Estimates, from a fitted model

# ML-estimated characteristic Debye temperature [K]
Ba₂Zn₂Ni(SeO)₂ | 242
CaSb3 | 198
Hf₂O₅Se₂Sm₂ | 339
Fe₀.₉₇S₁.₆Te₀.₄ | 484
Ni₀.₄Mg₀.₆O | 745
BaCd6Fe2As6 | 213
Re3Ge6.9Ga0.1 | 426
Dy₅Mn₂O | 207
Sr₀.₂₅Ba₀.₇₅ZnAsF | 294
cubic FeSnIr (No. 198) | 261
Na₀.₁Ca₀.₉Cu₃Ru₄O₁₂ | 513
SrGaPt | 194
PrB2Pd2C | 376
Er₃.₆CoMg₁.₄ | 209
BaBi₂ | 142
Hf₀.₀₂Mn₂.₆₆B₁.₉₈Rh₅ | 354